compound; space group; functional; remark; ω_max(Γ) [cm^-1]
MoP₄O₁₂; P-1; ML-r2SCAN+U; without LO-TO splitting; 1349
Ba₃Ca₄₀Sn₂₁; Pccm; ML-r2SCAN+rVV10; without LO-TO splitting; 237
SrPdTeO₆; I4₁/a; ML-r²SCAN; without LO-TO splitting; 699
Ca₉Mg₃Si₄O₄; P-3m1; ML-r²SCAN; without LO-TO splitting; 484
Ca₅Mg₂P₆; Cm; ML-r²SCAN; without LO-TO splitting; 432
Sr₅Ca₂GeS₆; C2/m; ML-r2SCAN+rVV10; without LO-TO splitting; 270
ZnO₂; C2/m; ML-r2SCAN+U+rVV10; without LO-TO splitting; 957
Zr₄CS; C2/m; ML-r²SCAN; without LO-TO splitting; 524
LiUO₃Cl; Imma; ML-r2SCANh; without LO-TO splitting; 838
K₈Sr₃CaZn₈O₁₆; C2/m; ML-r2SCAN+U; without LO-TO splitting; 624
Rh2CdSiTe4; I-42m; ML-r2SCAN+rVV10; without LO-TO splitting; 383
CdSnAsP; I2₁2₁2₁; ML-r²SCAN; without LO-TO splitting; 318
Ag₂NiO₄; P2₁/c; ML-r2SCAN+U; without LO-TO splitting; 606
Tl₂MnBr₄Cl; P4/mmm; ML-r2SCAN+U; without LO-TO splitting; 258
Be₇Fe₂Ag₁₄Ge₇Se₂₉; P-3m1; ML-r²SCAN; without LO-TO splitting; 506
GaGeH₄C₄O₇; P-1; ML-r2SCANh; without LO-TO splitting; 3373
NpI₃; P6₃/m; ML-r2SCAN+rVV10; without LO-TO splitting; 129
YCuSe2; Pnma; ML-r²SCAN; without LO-TO splitting; 244
Ti₅Te₄; P6₃/mcm; ML-r²SCAN; without LO-TO splitting; 275
Mn₂InSbO₆; P1; ML-PBEsol+U; without LO-TO splitting; 651
HgSe₂S₄; C2; ML-r²SCAN; without LO-TO splitting; 406
SrHgGeSe₄; Ama2; ML-r2SCAN+rVV10; without LO-TO splitting; 297
CaMn₃Br₈; R-3m; ML-r2SCAN+U+rVV10; without LO-TO splitting; 235
CuBe₂BS₄; Pmn2₁; ML-r²SCAN; without LO-TO splitting; 700
BaCN₂; R-3m; ML-r2SCANh; without LO-TO splitting; 2059
MgY₂S₄; Fd-3m; ML-r²SCAN; without LO-TO splitting; 345
MgIn₂TiO₆; R3; ML-r²SCAN; without LO-TO splitting; 675
K₆SrSi₄O₁₂; C2/m; ML-r2SCAN+U; without LO-TO splitting; 1086
TiTa₃C₂; Pm; ML-r²SCAN; without LO-TO splitting; 697
Zn2Cd2Te3Se; C2; ML-r2SCAN+rVV10; without LO-TO splitting; 201
Si₃₁MoP₂₄Os₃Ru₃; P1; ML-r²SCAN; without LO-TO splitting; 535
CsNiO2F; Ama2; ML-r2SCAN+U; without LO-TO splitting; 797